Estimates, from a fitted model

# ML-estimated band-gap energy [electronvolts]; ML-estimated modulus of rigidity [GPa]
BAs0.8P0.2S4 | 2.7 10.2
La3GaCu0.96Na0.04Se7 | 1.9 27.0
PrEuO3 (praseodymium europium oxide) | 3.4 61
K4Ce2C5O15 | 3.7 24.8
GaOsS (gallium osmium sulfide) | 1.2 76
KSrCoO3 (potassium strontium cobalt oxide) | 1.2 29.6
Tl2BP3O12 (P63/m) | 3.8 29.2
CrTa2I2O11 | 2.6 46.6